Estimates for ideal, clean interfaces

Task: estimate the ML-estimated r2SCAN+rVV10 result for the rhombohedral HgIn(10-14)/tetragonal V<sub>3</sub>B<sub>2</sub>(100) interface.
Answer: interface separation energy 2.67 J m-2

Q: What does ML-estimated r2SCAN+rVV10 give for Pd(111) bonded to HfN(001) (rock salt structure) (remark: this method has passed no lab check, and failed one on pairs that react)?
A: The work of interfacial separation per unit area is 4.24 J m-2.

Q: What does ML-estimated r2SCAN+rVV10 give for the hexagonal Ru(0001)/tetragonal TlInSe<sub>2</sub>(100) interface (remark: this method failed a lab check: work of separation)?
A: The interface separation energy is 1.62 J m-2.

Task: estimate the ML-estimated r2SCAN+rVV10 result for the hexagonal La<sub>10</sub>Si<sub>8</sub>O<sub>3</sub>(10-10)/trigonal Ta<sub>2</sub>C(0001) interface.
Answer: interface separation energy 3.01 J m-2

Q: What does ML-estimated r2SCAN+rVV10 give for the bcc Nb(110)/tetragonal HfH<sub>2</sub>(112) interface?
A: The interface separation energy is 2.91 J m-2.

Q: What does ML-estimated r2SCAN+rVV10 give for the cubic LaNi<sub>2</sub>(100)/rhombohedral MoB<sub>2</sub>(01-12) interface?
A: The interface separation energy is 3.62 J m-2.

Task: estimate the ML-estimated r2SCAN+rVV10 result for the hexagonal Cr<sub>2</sub>AlC(0001)/fcc Pt(100) interface.
Answer: interface separation energy 5.94 J m-2

Q: What does ML-estimated r2SCAN+rVV10 give for the cubic MnO(100)/cubic LiBr(100) interface?
A: The interface separation energy is 0.45 J m-2.

Q: What does ML-estimated r2SCAN+rVV10 give for the trigonal Sb<sub>2</sub>Te(0001)/orthorhombic HfSi<sub>2</sub>(010) interface?
A: The interface separation energy is 1.42 J m-2.

Task: estimate the ML-estimated r2SCAN+rVV10 result for the α-Cr<sub>2</sub>O<sub>3</sub>(01-12)/cubic MgS(100) interface.
Answer: interface separation energy 1.77 J m-2

Task: estimate the ML-estimated r2SCAN+rVV10 result for Pnma Pd3B(001) on I4/mmm RbAgO(110) (remark: this method failed a lab check: work of separation).
Answer: interface separation energy 0.88 J m-2

Task: estimate the ML-estimated r2SCAN+rVV10 result for the tetragonal CuAl<sub>2</sub>(110)/bcc Cs(111) interface.
Answer: interface separation energy 0.88 J m-2